These calculated values have been blurred a little, so none is exact

With approximate HSE06, we obtain for an interstitial Cu atom next to a single Lu atom replacing Hf in m-HfO2 a stabilization energy of the pair in Lu_Hf(-1) + Cu_i(+1) → Lu_Hf–Cu_i(0) of 0.42 eV.

With approximate HSE06, we obtain for F on O's site next to Mg on Al's site in θ-Al2O3 an energy released by the reaction F_O(-1) + Mg_Al(-1) → F_O–Mg_Al(-2) of 0.03 eV.